Estimates, from a fitted model

For each compound: ML-estimated fundamental band gap [eV]; ML-estimated volume per atom [Å³]; ML-estimated formation enthalpy [eV per atom]
CuC<sub>0.97</sub>S<sub>0.99</sub>I<sub>0.03</sub>N<sub>0.99</sub> 3.84 17.22 0.16
Ge<sub>0.03</sub>Pb<sub>0.97</sub>S 0.49 26.0 -0.50
AlNi2BO5 3.87 8.90 -2.26
Ni(SrN)<sub>2</sub> 1.13 18.40 -0.70
Bi<sub>2</sub>CdSe<sub>4</sub> 0.63 27.9 -0.41
Mg0.9Be0.1H2 5.06 9.84 -0.22
Cu<sub>2</sub>ZnSn<sub>0.62</sub>Ge<sub>0.38</sub>S<sub>4</sub> 1.68 19.50 -0.58
Cs<sub>2.9</sub>Li<sub>0.1</sub>Bi<sub>2</sub>Cl<sub>9</sub> 3.15 33.3 -1.63
Eu0.1Sc0.9H3O3 [P63/m] 5.41 8.70 -2.08
Co<sub>0.06</sub>Al<sub>3.94</sub>C<sub>3</sub> 2.22 11.40 -0.31
Tb(InTe<sub>2</sub>)<sub>3</sub> 0.70 33.1 -0.71
Al2Ag2Bi2S3Br8 2.01 28.6 -0.84
EuMg2AlSb3 0.74 28.9 -0.68
As<sub>4</sub>O<sub>13</sub>Sb<sub>2</sub> 4.12 14.22 -1.40
Pt<sub>7</sub>GeSe<sub>5</sub>Br 1.00 19.89 -0.32
YAsO<sub>3</sub> 3.91 13.85 -2.73
BaSBr 2.90 31.3 -2.11
Sr<sub>2</sub>CdSeO<sub>6</sub> 3.76 13.23 -2.12
Tb(GaS<sub>2</sub>)<sub>3</sub> 2.73 21.4 -1.31
Ge0.5Sn0.5O2 3.98 10.64 -1.96
BaZnSeO [P63mc] 3.12 22.5 -2.03
Cd<sub>0.15</sub>Ca<sub>0.85</sub>Cl<sub>2</sub> 6.57 26.8 -2.54
K<sub>3</sub>Sb<sub>1.62</sub>Bi<sub>0.38</sub>Br<sub>9</sub> 2.38 35.8 -1.23
Sn0.15Pb0.85Te0.1O0.9 1.61 21.3 -1.16